Surrogate-model predictions

formula & functional & remark & work per unit area to separate the interface into two free surfaces [J/m^2] \\
\hline
film of Sr$_2$Ru$_3$O$_{10}$(10$\bar{1}$) (C2/m) on BaTiO$_3$(010) (Amm2) & ML-estimated r2SCAN+rVV10 & this method failed a lab check: work of separation & 1.67 \\
film of Ru(10$\bar{1}$1) (P6$_3$/mmc) on WS$_2$(0001) (P6$_3$/mmc) & ML-estimated r2SCAN+rVV10 & this method failed a lab check: work of separation & 1.46 \\
Fm-3m LaH2(111) on Fm-3m Co(100) & ML-estimated r2SCAN+rVV10 & - & 2.54 \\
film of CoPt(001) (P4/mmm) on Pb$_2$ZrTiO$_6$(110) (I4mm) [perovskite (100)] & ML-estimated r2SCAN+rVV10 & this method failed a lab check: work of separation & 1.84 \\
film of TiSi$_2$(111) (Fddd) on PbBr$_2$(100) (Pnma) & ML-estimated r2SCAN+rVV10 & this method failed a lab check: work of separation & 0.35 \\
film of BiTi$_8$O$_7$(010) (Cmmm) on Ir$_2$Si(100) (Pnma) & ML-estimated r2SCAN+rVV10 & - & 3.38 \\
film of C(100) (Fd$\bar{3}$m) on KCl(110) (Fm$\bar{3}$m) & ML-estimated r2SCAN+rVV10 & - & 0.83 \\
film of WO$_3$(001) (P4/nmm) on CaO$_2$(001) (I4/mmm) & ML-estimated r2SCAN+rVV10 & - & 0.35 \\
film of TbNiSb(100) (F$\bar{4}$3m) on Te(10$\bar{1}$0) (P3$_1$21) & ML-estimated r2SCAN+rVV10 & - & 1.3 \\
film of CoSn$_2$(110) (I4/mcm) on AlB$_2$(0001) (P6/mmm) & ML-estimated r2SCAN+rVV10 & - & 2 \\
P-31m Ta2N(10-10) on Fd-3m YIr2(110) & ML-estimated r2SCAN+rVV10 & - & 4.28 \\
P4/mbm Hf3Si2(100) on Fd-3m HfMo2(110) & ML-estimated r2SCAN+rVV10 & - & 4.16 \\
film of YPt$_3$(100) (Pm$\bar{3}$m) on HfSiO$_4$(110) (I4$_1$/amd) & ML-estimated r2SCAN+rVV10 & this method failed a lab check: work of separation & 1.11 \\
film of Pa(110) (I4/mmm) on Ru(10$\bar{1}$0) (P6$_3$/mmc) & ML-estimated r2SCAN+rVV10 & - & 5.91 \\
Pm-3n Cr3Si(100) on Im-3m Fe(100) & ML-estimated r2SCAN+rVV10 & - & 4.47 \\
film of Co(10$\bar{1}$1) (P6$_3$/mmc) on NbP(001) (I4$_1$md) & ML-estimated r2SCAN+rVV10 & - & 4.39 \\